Values estimated by a neural network for real and hypothetical materials.

With ML-r²SCAN with hybrid band edges, we obtain for a Zn0.9Al0.1O1.05 gate dielectric on SiGe (remark: a learned potential made the glass; this method failed a lab check) a ΔE_c (insulator relative to the semiconductor) of -0.37 eV.
Calculations on an Al0.9Hf0.1O1.55 gate dielectric on Ga2AsSb with ML-r²SCAN with hybrid band edges (remark: a learned potential made the glass; this method failed a lab check) yield a ΔE_c (insulator relative to the semiconductor) of 2.70 eV.
Calculations on a NYO4 gate dielectric on InAs with ML-r²SCAN with hybrid band edges (remark: a learned potential made the glass; this method failed a lab check) yield a ΔE_c (insulator relative to the semiconductor) of 3.09 eV.
With ML-r²SCAN with hybrid band edges, we obtain for a Tm0.7Al0.3O0.91N0.39 gate dielectric on single-layer MoS2 (remark: a learned potential made the glass; this method failed a lab check; 4f levels left out) a ΔE_c (insulator relative to the semiconductor) of 2.66 eV.
Calculations on amorphous Zr0.6Hf0.4O2 on Ge with ML-r²SCAN with hybrid band edges (remark: a learned potential made the glass; this method failed a lab check) yield a ΔE_c (insulator relative to the semiconductor) of 2.30 eV.
With ML-r²SCAN with hybrid band edges, we obtain for a La0.6Be0.4O1.3 gate dielectric on GaN (remark: a learned potential made the glass; this method failed a lab check) a ΔE_c (insulator relative to the semiconductor) of 1.86 eV.
Calculations on amorphous Ti0.9Ta0.1O2.05 on monolayer MoS2 with ML-r²SCAN with hybrid band edges (remark: a learned potential made the glass; this method failed a lab check) yield a ΔE_c (insulator relative to the semiconductor) of 0.47 eV.
Calculations on a B0.6La0.4O0.91N0.39 gate dielectric on 4H-SiC with ML-r²SCAN with hybrid band edges (remark: a learned potential made the glass; this method failed a lab check) yield a ΔE_c (insulator relative to the semiconductor) of 1.17 eV.
With ML-r²SCAN with hybrid band edges, we obtain for a Hf0.8P0.2O2.1 gate dielectric on SiGe3 (remark: a learned potential made the glass; this method failed a lab check) a ΔE_c (insulator relative to the semiconductor) of 2.71 eV.
With ML-r²SCAN with hybrid band edges, we obtain for amorphous Si0.6Al0.4O1.54N0.17 on monolayer WS2 (remark: a learned potential made the glass; this method failed a lab check) a ΔE_c (insulator relative to the semiconductor) of 2.24 eV.
With ML-r²SCAN with hybrid band edges, we obtain for a Nb0.7Si0.3Se2.35 gate dielectric on 4H-SiC (remark: a learned potential made the glass; this method failed a lab check) a ΔE_c (insulator relative to the semiconductor) of 0.52 eV.
Calculations on an Al0.8Pr0.2O1.5 gate dielectric on GaN with ML-r²SCAN with hybrid band edges (remark: a learned potential made the glass; this method failed a lab check; 4f levels left out) yield a ΔE_c (insulator relative to the semiconductor) of 2.34 eV.
With ML-r²SCAN with hybrid band edges, we obtain for an Y0.6Al0.4O1.09N0.27 gate dielectric on GaN (remark: a learned potential made the glass; this method failed a lab check) a ΔE_c (insulator relative to the semiconductor) of 1.45 eV.
With ML-r²SCAN with hybrid band edges, we obtain for amorphous Hf0.8Ho0.2O1.9 on 4H-SiC (remark: a learned potential made the glass; this method failed a lab check; 4f levels left out) a ΔE_c (insulator relative to the semiconductor) of 0.74 eV.
With ML-r²SCAN with hybrid band edges, we obtain for amorphous YGaO3 on 4H-SiC (remark: a learned potential made the glass; this method failed a lab check) a ΔE_c (insulator relative to the semiconductor) of -0.29 eV.
With ML-r²SCAN with hybrid band edges, we obtain for a Ca0.8P0.2O1.3 gate dielectric on InAs (remark: a learned potential made the glass; this method failed a lab check) a ΔE_c (insulator relative to the semiconductor) of 3.58 eV.
With ML-r²SCAN with hybrid band edges, we obtain for a La0.9Y0.1O1.5 gate dielectric on GaN (remark: a learned potential made the glass; this method failed a lab check) a ΔE_c (insulator relative to the semiconductor) of 1.67 eV.
Calculations on amorphous Si0.6Ca0.4O1.6 on monolayer WS2 with ML-r²SCAN with hybrid band edges (remark: a learned potential made the glass; this method failed a lab check) yield a ΔE_c (insulator relative to the semiconductor) of 2.75 eV.
Calculations on an Al0.8Sn0.2O1.4 gate dielectric on InAlAs2 with ML-r²SCAN with hybrid band edges (remark: a learned potential made the glass; this method failed a lab check) yield a ΔE_c (insulator relative to the semiconductor) of 0.54 eV.
With ML-r²SCAN with hybrid band edges, we obtain for a Hf0.7B0.3O1.85 gate dielectric on 4H-SiC (remark: a learned potential made the glass; this method failed a lab check) a ΔE_c (insulator relative to the semiconductor) of 1.25 eV.
Calculations on a Dy2O3 gate dielectric on 4H-SiC with ML-r²SCAN with hybrid band edges (remark: a learned potential made the glass; this method failed a lab check; 4f levels left out) yield a ΔE_c (insulator relative to the semiconductor) of -0.31 eV.
Calculations on a Nb0.8Hf0.2O2.06N0.23 gate dielectric on 4H-SiC with ML-r²SCAN with hybrid band edges (remark: a learned potential made the glass; this method failed a lab check) yield a ΔE_c (insulator relative to the semiconductor) of -0.36 eV.
Calculations on a Ta0.6Al0.4O2.1 gate dielectric on SiGe with ML-r²SCAN with hybrid band edges (remark: a learned potential made the glass; this method failed a lab check) yield a ΔE_c (insulator relative to the semiconductor) of 1.31 eV.
Calculations on amorphous Ga2Ge2O7 on 4H-SiC with ML-r²SCAN with hybrid band edges (remark: a learned potential made the glass; this method failed a lab check) yield a ΔE_c (insulator relative to the semiconductor) of -0.53 eV.